Learned estimates of DFT results for real and hypothetical materials (not first-principles results).

With ML-DFT (r2SCAN), we obtain for hexagonal HfB₆P₄ (P6̄m2, No. 187) an interband ε2 (0.75 eV) of 18.1.
Calculations on Sc2Ir3Ge (R-3m) with ML-DFT (r2SCAN) yield an interband ε2 (0.75 eV) of 52.
With ML-DFT (r2SCAN), we obtain for tetragonal Zr₉Al₄CoP₂Ru₃ (P4/mmm, No. 123) an interband ε2 (0.75 eV) of 42.3.
Calculations on MgYAgPd (P63/mmc) with ML-DFT (r2SCAN) yield an interband ε2 (0.75 eV) of 45.3.
Calculations on trigonal LaScPt₂Ge₂ (P3̄m1, No. 164) with ML-DFT (r2SCAN) yield an interband ε2 (0.75 eV) of 19.4.
Calculations on rhombohedral BaZr₂Zn₉ (R3̄m, No. 166) with ML-DFT (r2SCAN) yield an interband ε2 (0.75 eV) of 55.
With ML-DFT (r2SCAN), we obtain for HfScPd28Rh2 (P4/mmm) an interband ε2 (0.75 eV) of 76.
With ML-DFT (r2SCAN), we obtain for Ga4Bi2Ag (R-3m) an interband ε2 (0.75 eV) of 95.
Calculations on VTi3In2C2 (P212121) with ML-DFT (r2SCAN) yield an interband ε2 (0.75 eV) of 35.2.
With ML-DFT (r2SCAN), we obtain for tetragonal SrCa₂ScCu (P4/mmm, No. 123) an interband ε2 (0.75 eV) of 38.7.
Calculations on Sc2CrFe2CuNi (P4/mmm) with ML-DFT (r2SCAN) yield an interband ε2 (0.75 eV) of 45.2.
With ML-DFT (r2SCAN), we obtain for monoclinic Ni₃Te₄ (C2/m, No. 12) an interband ε2 (0.75 eV) of 60.